Surrogate-model predictions

- film of Ta₄N₅ (001) on RuSb₂ (010): estimated r2SCAN+rVV10 (remark: this method failed a lab check: work of separation) work per unit area to separate the interface into two free surfaces 1.37 J m⁻²